Task: estimate the ML-r2SCAN result for AgAl on a-HfO₂ (remark: a learned potential made the glass; this method failed a lab check).
Answer: effective work function 3.52 eV

Task: estimate the ML-r2SCAN result for Ca3Ta on amorphous HfSiO4 (remark: a learned potential made the glass; this method failed a lab check).
Answer: effective work function 3.65 eV

Q: What does ML-r2SCAN give for AgZr on amorphous HfO2 (remark: a learned potential made the glass; this method failed a lab check)?
A: The effective work function is 3.58 eV.

Task: estimate the ML-r2SCAN result for crystalline Ru₃Pd on a-Al₂O₃, with 2 interfacial O atoms per nm² (remark: a learned potential made the glass; this method failed a lab check).
Answer: effective work function 5.21 eV

Task: estimate the ML-r2SCAN result for crystalline W3TlN4 on amorphous HfO2 (remark: a learned potential made the glass; this method failed a lab check).
Answer: effective work function 4.33 eV

Q: What does ML-r2SCAN give for BaSn on a-Al₂O₃ (remark: a learned potential made the glass; this method failed a lab check)?
A: The effective work function is 3.27 eV.

Q: What does ML-r2SCAN give for crystalline Mo₃WC₄ on a-HfO₂ (remark: a learned potential made the glass; this method failed a lab check)?
A: The effective work function is 4.32 eV.

Q: What does ML-r2SCAN give for Cr₃Mo on a-Al₂O₃ (remark: a learned potential made the glass; this method failed a lab check)?
A: The effective work function is 4.03 eV.

Q: What does ML-r2SCAN give for crystalline Zr3ScN4 on amorphous Al2O3 with 2 O/nm² between them (remark: a learned potential made the glass; this method failed a lab check)?
A: The effective work function is 3.92 eV.

Q: What does ML-r2SCAN give for crystalline Ti₃AlN₄ on a-ZrO₂ (remark: a learned potential made the glass; this method failed a lab check)?
A: The effective work function is 3.61 eV.

Task: estimate the ML-r2SCAN result for Ag₃Zr on a-ZrO₂ (remark: a learned potential made the glass; this method failed a lab check).
Answer: effective work function 3.82 eV

Task: estimate the ML-r2SCAN result for largely disordered Sc₃Pt on a-ZrO₂ (remark: a learned potential made the glass; this method failed a lab check).
Answer: effective work function 3.52 eV

Task: estimate the ML-r2SCAN result for crystalline NbZrN₂ on a-HfO₂, with 7 interfacial O atoms per nm² (remark: a learned potential made the glass; this method failed a lab check).
Answer: effective work function 4.67 eV

Q: What does ML-r2SCAN give for GaW on amorphous HfO2 (remark: a learned potential made the glass; this method failed a lab check)?
A: The effective work function is 3.94 eV.

Q: What does ML-r2SCAN give for largely disordered AlCd on a-HfO₂ (remark: a learned potential made the glass; this method failed a lab check)?
A: The effective work function is 3.50 eV.

Task: estimate the ML-r2SCAN result for W3Pt on amorphous HfSiO4 (remark: a learned potential made the glass; this method failed a lab check).
Answer: effective work function 4.46 eV

Task: estimate the ML-r2SCAN result for Ti₃Tc on a-ZrO₂ (remark: a learned potential made the glass; this method failed a lab check).
Answer: effective work function 3.77 eV

Q: What does ML-r2SCAN give for Co₃Cr on a-SiO₂ (remark: a learned potential made the glass; this method failed a lab check)?
A: The effective work function is 4.22 eV.

Q: What does ML-r2SCAN give for crystalline Si₃ScN₄ on a-HfO₂ (remark: a learned potential made the glass; this method failed a lab check)?
A: The effective work function is 3.68 eV.

Task: estimate the ML-r2SCAN result for crystalline AgIr on amorphous Al2O3 with 4.5 O/nm² between them (remark: a learned potential made the glass; this method failed a lab check).
Answer: effective work function 5.89 eV

Q: What does ML-r2SCAN give for FeNi on a-HfO₂, with 2 interfacial O atoms per nm² (remark: a learned potential made the glass; this method failed a lab check)?
A: The effective work function is 4.58 eV.

Task: estimate the ML-r2SCAN result for PtTa on a-HfSiO₄ (remark: a learned potential made the glass; this method failed a lab check).
Answer: effective work function 4.45 eV

Q: What does ML-r2SCAN give for crystalline ZrW on a-ZrO₂ (remark: a learned potential made the glass; this method failed a lab check)?
A: The effective work function is 3.64 eV.

Task: estimate the ML-r2SCAN result for crystalline Zr₃RhN₄ on a-ZrO₂, with 4.5 interfacial O atoms per nm² (remark: a learned potential made the glass; this method failed a lab check).
Answer: effective work function 4.31 eV

Task: estimate the ML-r2SCAN result for crystalline Ti3ZrC4 on amorphous HfSiO4 with 7 O/nm² between them (remark: a learned potential made the glass; this method failed a lab check).
Answer: effective work function 4.05 eV

Q: What does ML-r2SCAN give for crystalline Ti₃HfN₄ on a-Al₂O₃ (remark: a learned potential made the glass; this method failed a lab check)?
A: The effective work function is 3.27 eV.

Q: What does ML-r2SCAN give for Rh₃Mg on a-HfSiO₄ (remark: a learned potential made the glass; this method failed a lab check)?
A: The effective work function is 4.21 eV.

Task: estimate the ML-r2SCAN result for OsTa on a-ZrO₂, with 7 interfacial O atoms per nm² (remark: a learned potential made the glass; this method failed a lab check).
Answer: effective work function 4.27 eV

Q: What does ML-r2SCAN give for crystalline Hf₃Zr on a-Al₂O₃, with 2 interfacial O atoms per nm² (remark: a learned potential made the glass; this method failed a lab check)?
A: The effective work function is 3.61 eV.

Q: What does ML-r2SCAN give for PtW on a-HfO₂, with 4.5 interfacial O atoms per nm² (remark: a learned potential made the glass; this method failed a lab check)?
A: The effective work function is 4.93 eV.

Q: What does ML-r2SCAN give for Zr3Ga on amorphous HfSiO4 with 4.5 O/nm² between them (remark: a learned potential made the glass; this method failed a lab check)?
A: The effective work function is 4.00 eV.

Task: estimate the ML-r2SCAN result for RuNi on a-SiO₂ (remark: a learned potential made the glass; this method failed a lab check).
Answer: effective work function 4.38 eV